Estimates, from a fitted model

# ML-estimated heat conductivity [W/mK]
As<sub>2</sub>S<sub>2.7</sub>Se<sub>0.3</sub>: 1.27
Al<sub>0.91</sub>B<sub>0.09</sub>N: 14.9
HfGeCo: 5.4
FeVO: 9.1
ZnSiSb2: 12.8
Mg<sub>8</sub>Sn<sub>3</sub>Si: 3.84
TlI<sub>3</sub>: 0.444
Eu4Cd2Ag3P5: 1.72